Formula & Symmetry & Method & Result \\
\hline
monoclinic Al1 Bi1 Mn1 O5 & P21/c & ML-r2SCAN+U & shear modulus 77 GPa \\
monoclinic Au5 In3 Rb2(112) & C2/m & ML-r2SCAN meta-GGA & surface energy 0.45 J/m2 \\